# Values estimated by a neural network (not calculations)

Cd3Se4Sr [P-43m, cubic]
functional: ML-r2SCAN+rVV10 and r2SCAN
integrated IR intensity (strongest peak): 671 km/mol